All results below come from a machine-learned surrogate that estimates what the named method would give; none is a calculation or measurement. Some random noise has been added.

The value we adopt for the ML-estimated HSE06 complex binding energy (sum of the two neutral formation energies minus that of the neutral pair) of Fe at an interstitial site and an interstitial S atom in adjacent positions in the cubic BN lattice is about 4.6 eV.
Applied to an extra vanadium atom between lattice sites directly beside B at a site normally held by Zn in ZnS, ML-estimated HSE06 gives the pair binding energy (energy of the isolated neutral defects minus that of the neutral pair) as 2.8 eV.
ML-estimated HSE06 predicts the binding energy (drop in energy from two distant neutral defects to one neutral pair) for a defect pair in orthorhombic Si2N2O with a vacancy left by a missing N atom next to an extra Pd atom between lattice sites to be about 5.4 eV.
The value we adopt for the ML-estimated HSE06 pair stabilization energy (energy saved by combining two neutral defects into a neutral complex) of one Al atom in an interstitial position and a vacancy on the Ga sublattice in adjacent positions in the GaP (F-43m) lattice is 6.34 eV.
The binding energy (neutral pair relative to its separate neutral parts, positive if bound) obtained with ML-estimated HSE06 for a pair of adjacent defects in Ga2O3 (C2/m) comprising the C_O substitutional defect and substitutional Mn on the Ga site is 0.8 eV.
The ML-estimated HSE06 functional places the binding energy (separated minus paired, all defects neutral) for the 1NN complex of an extra Fe atom between lattice sites with Sr at a site normally held by In in crystalline InGaZnO4, with Ga and Zn ordered in rows at 2.7 eV.
Based on ML-estimated HSE06, the binding energy (energy released when two neutral defects form a neutral pair) for interstitial F and the F-on-O substitution in adjacent positions in the β-Ga2O3 lattice is estimated at about 2.7 eV.
Density functional theory with ML-estimated HSE06 puts the pair binding energy (neutral charge states, negative if unbound) for substitutional Mo on the Ga site as a nearest neighbour of substitutional Br on the O site in β-Ga2O3 at -0.4 eV.
The ML-estimated HSE06 result for the pair stabilization energy (energy saved by combining two neutral defects into a neutral complex) of Cl occupying one O site immediately neighbouring Si substituting for O in rutile SnO2 is -0.2 eV.
The ML-estimated HSE06 value of the defect-pair binding energy for Mo at an interstitial site taken up by the P monovacancy in InP (remark: all defects neutral) is about 2.3 eV.
The ML-estimated HSE06 pair dissociation energy (energy needed to split the neutral pair into isolated neutral defects) for α-Al2O3 containing B at a site normally held by Al and a single Br atom replacing O as nearest neighbours is about 2.4 eV.
For reference, the ML-estimated HSE06 pair binding energy for substitutional As on the Al site in the first coordination shell of a vacancy on the O sublattice in Al2O3 (R-3c) (remark: all defects neutral) is 2.5 eV.
For the first-neighbour pair formed by one S atom in place of a host Se atom and F substituting for Se in monolayer MoSe2, ML-estimated HSE06 gives the neutral-pair binding energy as 0.3 eV.
For the binding energy (energy released when two neutral defects form a neutral pair) for substitutional Ta on the In site as a nearest neighbour of a single C atom replacing O in bixbyite In2O3, the ML-estimated HSE06 value is 1.3 eV.
